Q: What does ML-HSE06 hybrid DFT give for GeTeZr2 (P6_3/mmc)?
A: The predicted band gap is 0.00 eV.

Q: What does ML-HSE06 hybrid DFT give for AuSrTe3Y (Cmcm)?
A: The predicted band gap is 1.25 eV.

Q: What does ML-HSE06 hybrid DFT give for B20H16N2O (P-1)?
A: The predicted band gap is 4.59 eV.

Q: What does ML-HSE06 hybrid DFT give for AlCaNaO6Te (P2_1)?
A: The predicted band gap is 4.29 eV.

Task: estimate the ML-HSE06 hybrid DFT result for C14H18Cl2N6O6Pt (P-1).
Answer: predicted band gap 3.46 eV

Q: What does ML-HSE06 hybrid DFT give for LaCuZrN2 (P4/nmm)?
A: The predicted band gap is 0.00 eV.

Task: estimate the ML-HSE06 hybrid DFT result for Al2Cu2SeTe3 (Pmn2_1).
Answer: predicted band gap 1.91 eV

Q: What does ML-HSE06 hybrid DFT give for Br4I2K2Ti (P-1)?
A: The predicted band gap is 2.06 eV.

Task: estimate the ML-DD-RSH-CAM with spin-orbit coupling result for Pb4Hf3TeS13 (R3m).
Answer: predicted band gap 1.01 eV

Task: estimate the ML-HSE06 hybrid DFT result for Nb4S6Se21Zn9 (Imm2).
Answer: predicted band gap 1.40 eV

Q: What does ML-HSE06 hybrid DFT give for AgFeLa2N2Tc (P4/mmm)?
A: The predicted band gap is 0.00 eV.

Task: estimate the ML-HSE06 hybrid DFT result for CsF6IrK (P312).
Answer: predicted band gap 2.23 eV